Estimates for ideal, clean interfaces

With ML-estimated r2SCAN+rVV10, we obtain for a Fm-3m HfN(100)/P4/mbm Nb3B2(100) stack a W_sep of 3.76 J/m2. Calculations on P63/mmc La(0001) on Fd-3m C(111) with ML-estimated r2SCAN+rVV10 (remark: this method failed a lab check: work of separation) yield a W_sep of 4.46 J/m2. Calculations on a film of Pd(111) on NbC(110) (rock salt structure) with ML-estimated r2SCAN+rVV10 (remark: this method has passed no lab check, and failed one on pairs that react) yield a W_sep of 4.21 J/m2. With ML-estimated r2SCAN+rVV10, we obtain for an I4/mmm In(001)/F-43m InP(110) stack (remark: this method failed a lab check: work of separation) a W_sep of 0.92 J/m2.